Estimated by a model fitted to DFT

* aluminium oxide (Al2O3) [R-3c], migration of the Nb_Al–V_Al pair, corundum, q = -1: surrogate r2SCAN meta-GGA migration barrier 2.76 eV
* zirconium oxide (ZrO2) [P21/c], migration of the Te_O–V_O pair, monoclinic, q = 0: estimated r2SCAN meta-GGA migration barrier 2.92 eV
* GaN [P63mc], Fe migration by the interstitial mechanism, wurtzite, charge +3: surrogate r2SCAN meta-GGA migration barrier 1.47 eV
* scandium(III) oxide (Sc2O3) [Ia-3], interstitial Ge (Ge_i) diffusion, bixbyite, q = +2: ML-estimated HSE06 hybrid DFT migration barrier 1.72 eV
* zinc monoselenide (ZnSe) [F-43m], interstitial W (W_i) diffusion, zinc-blende, q = +6: ML-estimated HSE06 hybrid DFT migration barrier 2.09 eV
* germanium (Ge) [Fd-3m], migration of the Sb_Ge–V_Ge pair, diamond-cubic, q = 0: ML-predicted r2SCAN meta-GGA migration barrier 0.95 eV
* ZnTe [F-43m], C migration by the interstitial mechanism, zinc-blende, charge 0: ML-estimated r2SCAN meta-GGA migration barrier 0.62 eV
* cadmium(II) telluride (CdTe) [F-43m], migration of the Ca_Cd–V_Cd pair, zinc-blende, q = -2: ML-estimated r2SCAN meta-GGA migration barrier 1.25 eV
* carborundum (SiC) [P63mc], migration of the Ni_Si–V_Si pair, 4H, q = +1: ML-r2SCAN meta-GGA migration barrier 4.34 eV
* molybdenum(IV) sulfide (MoS2) [P63/mmc], interstitial Ca (Ca_i) diffusion, bulk 2H, q = +2: estimated r2SCAN meta-GGA migration barrier 1.35 eV
* In2O3 [Ia-3], Cd migration by the vacancy mechanism, bixbyite, on In's site, paired with a vacancy of In, charge -4: estimated r2SCAN meta-GGA migration barrier 2.1 eV
* yttrium(III) oxide (Y2O3) [Ia-3], interstitial Pt (Pt_i) diffusion, bixbyite, q = +1: ML-estimated HSE06 hybrid DFT migration barrier 1.25 eV
* titanium(IV) oxide (TiO2) [P42/mnm], migration of the F_O–V_O pair, rutile, q = +3: surrogate r2SCAN meta-GGA migration barrier 1.02 eV